{"compound": "non-crystalline Ga₀.₅In₀.₂₆Sn₀.₂₄O₁.₆₂", "method": "ML-r2SCAN+rVV10", "remark": "a learned potential made the glass", "mass density [g cm⁻³]": 6.1}
{"compound": "a-B₁₈Si₁₂Ta₇₀", "method": "ML-DFT-r2SCAN", "remark": "a learned potential made the glass", "mass density [g cm⁻³]": 14.2}
{"compound": "non-crystalline Ge₁₆S₂₈Sb₅₁Ti₅", "method": "ML-r2SCAN+rVV10", "remark": "a learned potential made the glass", "mass density [g cm⁻³]": 5.0}
{"compound": "non-crystalline Nb₀.₇₉Ga₀.₂₁O₂.₂₉", "method": "ML-r2SCAN+rVV10", "remark": "a learned potential made the glass", "mass density [g cm⁻³]": 4.3}
{"compound": "amorphous Fe89La11 oxynitride with 50% N", "method": "ML-r2SCAN+rVV10", "remark": "a learned potential made the glass", "mass density [g cm⁻³]": 5.5}
{"compound": "amorphous La52Ti34Sr14 oxide", "method": "ML-r2SCAN+rVV10", "remark": "a learned potential made the glass", "mass density [g cm⁻³]": 5.3}
{"compound": "non-crystalline Zr₀.₅₁Ge₀.₃₆Al₀.₁₃O₁.₉₃₅", "method": "ML-r2SCAN+rVV10", "remark": "a learned potential made the glass", "mass density [g cm⁻³]": 4.8}
{"compound": "non-crystalline Ca₀.₅₂Ge₀.₄₈O₁.₄₈", "method": "ML-r2SCAN+rVV10", "remark": "a learned potential made the glass", "mass density [g cm⁻³]": 3.8}
{"compound": "non-crystalline Ge₃₀Nb₄₂S₂₈", "method": "ML-r2SCAN+rVV10", "remark": "a learned potential made the glass", "mass density [g cm⁻³]": 6.2}
{"compound": "non-crystalline Al₀.₅₁Hf₀.₄₉OxNy (N/(N+O) = 0.14)", "method": "ML-r2SCAN+rVV10", "remark": "a learned potential made the glass", "mass density [g cm⁻³]": 6.9}
{"compound": "non-crystalline Al₀.₈₁La₀.₁₇Ba₀.₀₂O₁.₄₉", "method": "ML-r2SCAN+rVV10", "remark": "a learned potential made the glass", "mass density [g cm⁻³]": 3.9}
{"compound": "silicon aluminum boron oxide glass (Al/(Si+Al+B) = 0.25, B/(Si+Al+B) = 0.06)", "method": "ML-r2SCAN+rVV10", "remark": "a learned potential made the glass", "mass density [g cm⁻³]": 2.3}